Output of a DFT surrogate for possibly hypothetical materials

(01-12)-oriented Ba2MgPt surface (R3m, #160)
functional: ML-r²SCAN
work function Φ: 2.3 eV

K4Si6O12(TeO6)(TeO3)2 (R-3c)
functional: ML-r²SCAN
effective mass of electrons: 1.6 m0

Pb4MgS5 (C2/m)
functional: ML-r2SCAN+rVV10
effective mass of electrons: 0.26 m0

CuVO3 (P-1), (101) surface
functional: ML-r²SCAN
ionisation energy: 5.9 eV

SrCu2GeSe4 (Ama2, #40)
functional: ML-r²SCAN
isotopically pure average lattice thermal conductivity at 300 K (r2SCAN, BTE): 1.2 W m-1 K-1

bilayer FeI2
functional: ML-r2SCAN+rVV10
remark: this method failed a lab check
work of adhesion (Wad): 0.22 J/m²

glassy (PbO)0.809(Al2O3)0.093(ZrO2)0.098
functional: ML-r2SCAN with HSE06's shift
remark: a learned potential made the glass; this method failed a lab check
estimated optical band gap Eg from the Tauc plot: 2.8 eV

junction between Ba0.5Sr0.5HfO3 and KTaO3, pseudomorphic on LaScO3(001)
functional: an ML model of a dielectric-dependent hybrid + SOC
remark: this method failed a lab check
valence band step from KTaO3 to Ba0.5Sr0.5HfO3: -0.3 eV